ZnRaO2 (1 0 1) surface (P4/nmm) by ML-r2SCAN+rVV10 → IP 3.74 eV
amorphous B-Fe-Co (33 at.% Fe and 29 at.% Co, balance B) by ML-DFT-r2SCAN (remark: a learned potential made the glass) → formation energy -0.04 eV/atom
amorphous yttrium magnesium scandium oxide (Y0.46Mg0.34Sc0.2O1.33) by ML-DFT-r2SCAN (remark: a learned potential made the glass) → formation energy -3.30 eV/atom
Cu3AgO2 (R-3m), Cu vacancy (VCu) by ML-r2SCAN with HSE06 band edges (remark: further charges may be stable) → trap level E_t − E_v (0/1-) 0.19 eV